Estimates for ideal, clean interfaces

compound; theory; ideal work of separation [J m-2]
β-Mo₂N(100)/hexagonal Ho(10-10) interface; ML-estimated r2SCAN+rVV10; 3.4
P-3m1 TiSe2(0001) on Pm-3m HfIr3(111); ML-estimated r2SCAN+rVV10; 1.8